Estimated by a model fitted to DFT

P4/mmm TiAl(001) on P-3m1 Ho2O2Se(0001) / ML-estimated r²SCAN+rVV10 (remark: this method failed a lab check: work of separation) / ideal work of separation (W_sep): 2.32 J m-2
Na(100)/B(10-11) / ML-estimated r²SCAN+rVV10 (remark: this method failed a lab check: work of separation) / ideal work of separation (W_sep): 1.74 J m-2
Mo(110)/ThO2(111) (fluorite structure) / ML-estimated r²SCAN+rVV10 (remark: this method failed a lab check: a work of adhesion's change between two substrates) / separation work: 1.48 J m-2
R-3m RbErO2(0001) on P-3m1 SnSe2(0001) / ML-estimated r²SCAN+rVV10 / ideal work of separation (W_sep): 0.44 J m-2
Mo2N(001)/PbS(110) / ML-estimated r²SCAN+rVV10 (remark: this method failed a lab check: work of separation) / ideal work of separation (W_sep): 1.55 J m-2
Pr(0001)/LaRh2(111) / ML-estimated r²SCAN+rVV10 / ideal work of separation (W_sep): 2.53 J m-2
I-42m Cu2ZnGeSe4(001) on Fm-3m CaO(100) / ML-estimated r²SCAN+rVV10 / ideal work of separation (W_sep): 0.78 J m-2
YF3(101)/Cs2S3(110) / ML-estimated r²SCAN+rVV10 / ideal work of separation (W_sep): 0.48 J m-2